Estimates, from a fitted model

Chapter 3 focuses on Dy6CdTe2, with an ML-estimated highest phonon frequency of 170 cm-1.
Chapter 3 focuses on La2YbNb3O12, with an ML-estimated highest phonon frequency of 890 cm-1.
Chapter 3 focuses on CaHfF6 [Fm-3m], with an ML-estimated highest phonon frequency of 630 cm-1.
Chapter 3 focuses on Ba2ZnSeO6, with an ML-estimated highest phonon frequency of 730 cm-1.
Chapter 3 focuses on Sr2Ta0.27Te0.91Zn0.73O6, with an ML-estimated highest phonon frequency of 780 cm-1.